Within ML-DFT (r2SCAN), ScCoSi₃ (I4mm) is found to have a product of resistivity and electron mean free path along the most favourable axis of 17 ×10⁻¹⁶ Ω m². In₁₂CuZn₃ (P4/mmm) was studied in ML-DFT (r2SCAN), where its root mean square (RMS) electron velocity on the Fermi surface equals 12 ×10⁵ m/s. Within ML-DFT (r2SCAN), Hf₂Ni₉Cu (P4/mmm) is found to have a Pugh's ratio B/G of 2.2. CaMnSnO₄ (Pnma) was studied in ML-r²SCAN+U and PBEsol+U, where its total intensity of the IR-active modes equals 4245 km/mol.